Estimated by a model fitted to DFT

1. LiPd(0001) on Th(111): surrogate r2SCAN+rVV10 ideal work of separation 3.4 J m-2
2. Li3Sb(110) on MnF2(100): surrogate r2SCAN+rVV10 ideal work of separation 1.3 J m-2
3. ZrMo2(110) on Ru2Si(010): surrogate r2SCAN+rVV10 ideal work of separation 4.9 J m-2
4. ZrRh3(110) on TaSe3(001): surrogate r2SCAN+rVV10 ideal work of separation 2.2 J m-2
5. RuAl(110) bonded to ZrSiO4(100) (zircon type): surrogate r2SCAN+rVV10 (remark: this method failed a lab check: a work of adhesion's change between two substrates) ideal work of separation 1.1 J m-2
6. P4/mmm TiAl(101) on P63/mmc Ho(10-10): surrogate r2SCAN+rVV10 ideal work of separation 2.8 J m-2
7. YbPd(110) on Dy(10-11): surrogate r2SCAN+rVV10 ideal work of separation 2 J m-2
8. HfTe2(0001) on fcc Co(110): surrogate r2SCAN+rVV10 ideal work of separation 1.3 J m-2
9. Pm-3n V3Sb(111) on I41md NbP(101): surrogate r2SCAN+rVV10 ideal work of separation 4.1 J m-2
10. Zr(0001) bonded to NaF(001) (rock salt type): surrogate r2SCAN+rVV10 (remark: this method failed a lab check: a work of adhesion's change between two substrates) ideal work of separation 0.6 J m-2
11. Mg(0001) on LaPd3(110): surrogate r2SCAN+rVV10 ideal work of separation 2.7 J m-2
12. Cr3Si(100) on CuPN2(101): surrogate r2SCAN+rVV10 (remark: this method failed a lab check: work of separation) ideal work of separation 3.5 J m-2
13. cubic TaN(100) on GaS(0001): surrogate r2SCAN+rVV10 (remark: this method failed a lab check: work of separation) ideal work of separation 1 J m-2
14. Zn(0001) bonded to BaWO4(101) (scheelite type): surrogate r2SCAN+rVV10 (remark: this method failed a lab check: a work of adhesion's change between two substrates) ideal work of separation 0.4 J m-2
15. Hf2Si(001) on YP(100): surrogate r2SCAN+rVV10 ideal work of separation 2.6 J m-2
16. Y(0001) bonded to PdSi(111) (MnP type): surrogate r2SCAN+rVV10 (remark: this method has passed no lab check, and failed one on pairs that react) ideal work of separation 3.3 J m-2